Estimates, from a fitted model

Columns: ML-estimated bandgap [eV]; ML-estimated Young's modulus [GPa]
Pd0.9Ru0.1Sb2S4: 1.02 32
MgCsH3: 4.31 40
Nb2LiAsS10: 1.68 37
CdAs6O8I4: 2.72 33
Nd3Co5O12: 1.23 190
Bi0.5Sb1.5Se2S: 0.93 44
Mg3Sb2S8: 2.17 52
Ca3TeS2: 3.80 90